These calculated values have been blurred a little, so none is exact.

In the case of a defect pair of Ta on the Hf site and Al on the Zr site in ordered Hf0.5Zr0.5O2 (Pc, alloy in an ordered configuration), the pairing energy (> 0 is attractive) for Al_Zr (q = -1) + Ta_Hf (q = -1) ⇌ (Al_Zr-Ta_Hf) (q = -2) from approximate PBE0 is about -0.1 eV.
Evaluating the pairing energy (> 0 is attractive) for Al_Ga (q = 0) + Zr_Ga (q = +1) ⇌ (Al_Ga-Zr_Ga) (q = +1) for a defect pair of Zr on the Ga site and Al on the Ga site in β-Ga2O3 (C2/m) with approximate DFT (r2SCAN) gives -0.2 eV.
Our approximate PBE0 estimate of the pairing energy (> 0 is attractive) for Ca_Hf (q = -2) + N_O (q = 0) ⇌ (Ca_Hf-N_O) (q = -2) for Ca on Hf's site next to N on O's site in monoclinic HfO2 (P21/c) is 0.22 eV.
Using approximate hybrid DFT (HSE06), we find that the pairing energy (> 0 is attractive) for Al_Hf (q = +1) + Lu_Hf (q = 0) ⇌ (Al_Hf-Lu_Hf) (q = +1) for a defect pair of Lu on the Hf site and Al on the Hf site in monoclinic HfO2 (P2_1/c) (remark: the host may rearrange around Al_Hf–Lu_Hf(+1); a lower state of Al_Hf–Lu_Hf(+1) may be missing; the host may rearrange around Al_Hf(+1)) is about 1.95 eV.
With exchange and correlation described by approximate hybrid DFT (HSE06), the pairing energy (> 0 is attractive) for C_O (q = -2) + Mg_Hf (q = -2) ⇌ (C_O-Mg_Hf) (q = -4) for a defect pair of Mg on the Hf site and C on the O site in ordered Hf0.5Zr0.5O2 (Pc, alloy in an ordered configuration) is about -1.22 eV.
Approximate DFT (r2SCAN) predicts the pairing energy (> 0 is attractive) for Ge_Al (q = -1) + Si_Al (q = -1) ⇌ (Ge_Al-Si_Al) (q = -2) for Ge on Al's site next to Si on Al's site in wurtzite AlN (P63mc) to be 1.1 eV.
Turning to a defect pair of Ca on the Zr site and Ca on the Zr site in monoclinic ZrO2 (P2_1/c), the approximate PBE0 pairing energy (> 0 is attractive) for Ca_Zr (q = -2) + Ca_Zr (q = -2) ⇌ (Ca_Zr-Ca_Zr) (q = -4) amounts to -0.81 eV.
Going by approximate DFT (r2SCAN), the pairing energy (> 0 is attractive) for N_Se (q = -1) + Re_W (q = +1) ⇌ (N_Se-Re_W) (q = 0) for N on Se's site next to Re on W's site in 2H-WSe2 (P63/mmc) (remark: the donor level of Re_W is probably too deep) should be about 0.3 eV.
Based on approximate hybrid DFT (HSE06), the pairing energy (> 0 is attractive) for P_Ge (q = +1) + P_Ge (q = +1) + 2 e⁻ ⇌ (P_Ge-P_Ge) (q = 0) for P on Ge's site next to P on Ge's site in diamond-cubic Ge (Fd-3m) is estimated at about 0.34 eV.
For a defect pair of N on the O site and As on the Si site in quartz (SiO2) (P3_221), the approximate PBE0 pairing energy (> 0 is attractive) for As_Si (q = +1) + N_O (q = 0) ⇌ (As_Si-N_O) (q = +1) is about 0.43 eV.
For the pairing energy (> 0 is attractive) for Ga_Zr (q = -1) + Ta_Zr (q = +1) ⇌ (Ga_Zr-Ta_Zr) (q = 0) of a defect pair of Ta on the Zr site and Ga on the Zr site in monoclinic ZrO2 (P2_1/c), approximate PBE0 yields 0.65 eV.
Our approximate hybrid DFT (HSE06) estimate of the pairing energy (> 0 is attractive) for Be_Ga (q = -1) + In_Ga (q = 0) ⇌ (Be_Ga-In_Ga) (q = -1) for a defect pair of In on the Ga site and Be on the Ga site in GaN is about 0.5 eV.
The approximate hybrid DFT (HSE06) pairing energy (> 0 is attractive) for S_O (q = +6) + Li_i (q = +1) ⇌ (S_O-Li_i) (q = +7) for a defect pair of a Li interstitial defect and S on the O site in m-HfO2 (remark: S_O–Li_i(+7) may not be converged; the host may rearrange around S_O–Li_i(+7); the host may rearrange around S_O(+6); S_O(+6) may not be converged; a level of S_O–Li_i may be missing) is about -1.25 eV.
